Surrogate-model predictions

Within estimated HSE06, C on Si's site next to interstitial Cr in 3C-SiC (space group F-43m) is found to have an association energy (neutral pair from neutral constituents, isolated defects minus complex) of 1.75 eV. Au_i migration in polar orthorhombic HfO2 (space group Pca2_1) (q = +1) was studied in estimated r²SCAN, where its migration barrier equals 1.29 eV. A Re–Al defect pair (Re_Zr–Al_Zr) in monoclinic ZrO2 was studied in ML-predicted HSE06 (remark: shallow levels aren't counted), where its charge-state transition level (0/-1) referenced to the VBM equals 3.92 eV.